These calculated values have been blurred a little, so none is exact

At the approximate HSE06 level, F on O's site next to Lu on Hf's site in monoclinic HfO2 shows a binding energy with pair and constituents neutral of 5.68 eV.
At the approximate HSE06 level, a nearest-neighbor pair of a Ge vacancy and Sb on the Ge site in tetragonal GeO2 (remark: v_Ge can rearrange into a lower defect) shows an energy released by the reaction Sb_Ge(+1) + v_Ge(-3) → Sb_Ge–v_Ge(-2) of 1.73 eV.
At the approximate HSE06 level, nitrogen at an oxygen site paired with a missing oxygen atom in HfZrO4 in Pc (an ordered alloy) (remark: N_O–v_O(+5) may not be converged; a level of N_O–v_O may be missing) shows a reaction energy gain for N_O(+3) + v_O(+2) → N_O–v_O(+5) of -0.62 eV.
At the approximate HSE06 level, the Li_Zn-Li_Zn pair in crystalline InGaZnO4, with Ga and Zn ordered in rows (remark: the host may rearrange around Li_Zn–Li_Zn(0)) shows a binding energy for Li_Zn(0) + Li_Zn(0) → Li_Zn–Li_Zn(0) of 0.11 eV.
According to approximate HSE06, Ge on Zr's site next to Y on Zr's site in monoclinic ZrO2 in P21/c (remark: the host may rearrange around Ge_Zr–Y_Zr(+1)) has a defect-pair binding energy for Ge_Zr(+1) + Y_Zr(0) → Ge_Zr–Y_Zr(+1) of 0.58 eV.
According to approximate HSE06, P on In's site next to Zn on In's site in zinc-blende InP in F-43m has a charge-conserving binding energy for P_In(+2) + Zn_In(-1) → P_In–Zn_In(+1) of 0.62 eV.
At the approximate HSE06 level, Mg on Ga's site next to interstitial H in wurtzite GaN shows a binding energy (positive if they attract) (Mg_Ga(-1) + H_i(+1) → Mg_Ga–H_i(0)) of 1.6 eV.
At the approximate HSE06 level, the Ga_Si-S_O complex in alpha-quartz SiO2 shows a binding energy associated with Ga_Si(0) + S_O(+1) → Ga_Si–S_O(+1) of 2.53 eV.
At the approximate HSE06 level, the Mg-on-Al substitution immediately neighbouring a single O vacancy in alpha-Al2O3 in R-3c shows a pair binding energy at total charge +1 of 1.4 eV.
According to approximate HSE06, a complex of Al substituting for Si and N substituting for O in hafnon, HfSiO4 has a complex binding energy, Al_Si(-1) + N_O(+4) → Al_Si–N_O(+3) of 3.94 eV.
At the approximate HSE06 level, a complex of a F atom occupying an O site and Sr replacing a La atom in rhombohedral LaAlO3 shows a binding energy evaluated at the conduction band's bottom of -0.13 eV.
According to approximate HSE06, the Ga_Si-P_C complex in 4H-SiC has a binding energy evaluated at mid-gap of 0.9 eV.
According to approximate HSE06, substitutional nitrogen on the oxygen sublattice beside gallium replacing an indium atom in bixbyite In2O3 has a binding energy of the neutral pair of 0.51 eV.
At the approximate HSE06 level, Mg at a site normally held by Zn directly beside In at a site normally held by Zn in wurtzite ZnO in P63mc shows a charge-neutral pair binding energy of 0.6 eV.
At the approximate HSE06 level, Zn in place of one Si atom paired with a Fe interstitial in silicon shows a binding energy (positive if they attract) (Fermi level at the valence band's top) of 1.19 eV.
According to approximate HSE06, an extra F atom between lattice sites and a single As atom replacing Ge side by side in α-Ge has a binding energy evaluated at the valence band's top of -0.25 eV.
At the approximate HSE06 level, a vacant N site immediately neighbouring the Ti-on-Si substitution in β-Si3N4 in P63/m shows a Fermi-level-dependent binding energy at the conduction band's bottom of 0.56 eV.
At the approximate HSE06 level, the Al_Zn-V_Zn complex in cubic ZnS shows a binding energy when E_F lies at mid-gap of 1.11 eV.
At the approximate HSE06 level, substitutional N on the O site paired with the Ca_Ga substitutional defect at nearest-neighbour distance in monoclinic Ga2O3 shows a binding energy (positive if they attract) (between neutral defects) of 0.5 eV.
At the approximate HSE06 level, O at a site normally held by As as a nearest neighbour of one Sn atom in place of a host Ga atom in ZB GaAs shows a binding energy (positive if they attract) (O_As(+1) + Sn_Ga(+1) → O_As–Sn_Ga(+2)) of -0.01 eV.
At the approximate HSE06 level, substitutional Ga on the Al sublattice paired with an extra, interstitial H atom in wurtzite AlN shows a binding energy (positive if they attract) (Ga_Al(0) + H_i(+1) → Ga_Al–H_i(+1)) of 0.11 eV.
According to approximate HSE06, Al at a Si site paired with C on the N site in orthorhombic Si2N2O has a stabilization energy of the pair in Al_Si(-1) + C_N(0) → Al_Si–C_N(-1) of -0.7 eV.
According to approximate HSE06, a single N atom replacing S as a nearest neighbour of F at a site normally held by S in bulk 2H-MoS2 has an energy lowering upon pairing, F_S(0) + N_S(-1) → F_S–N_S(-1) of 0.47 eV.
According to approximate HSE06, the Si_B-Si_B pair in cubic BAs has a binding energy evaluated at the conduction band's bottom of 0.4 eV.